These notes report only estimates from a machine-learned model of what the named methods would give, not calculations or measurements. Some random noise has been added.

At the estimated DFT-r2SCAN level, the relaxed work of separation for the Nb(110)/LaOCl(001) boundary decorated with Al at 1/4 monolayer coverage (remark: not checked against measurements) is about 0.01 J/m².
Next is a film of Ir(111) on BaO-terminated BaSnO$_3$(001) with an amount of Cr equivalent to 0.88 ML at the interface (remark: not checked against measurements), where estimated DFT-r2SCAN puts the relaxed work of separation at 1.5 J/m².
Evaluating the relaxed separation work (lower of the values for leaving the impurity on the film or on the substrate) for Al(001) on corundum-type Al$_2$O$_3$(0001) with 5.1e14 Cr atoms per square centimetre trapped beneath the film (remark: not checked against measurements) with estimated DFT-r2SCAN gives 1.1 J/m².
The relaxed film-substrate work of separation for Cu(111) bonded to MoO$_2$(100) with a sheet density of 2.4e14 B atoms per cm² in between (remark: not checked against measurements), according to estimated DFT-r2SCAN, is 1.01 J/m².
The estimated r²SCAN+rVV10 prediction for the separation energy per unit area (after relaxation, impurity kept on the side that minimizes the energy) of Au(001)/MoO$_2$(010) with an amount of Cl equivalent to 0.15 ML between film and substrate (remark: this method has passed no lab check, and failed one on pairs that react) is 0.53 J/m².
Estimated DFT-r2SCAN predicts the work of separation for Pd(111) in contact with polar orthorhombic hafnia-type ZrO$_2$(210) across an interface containing Ti at an areal density of 2.6 nm^-2 (remark: not checked against measurements) to be 1.6 J/m².
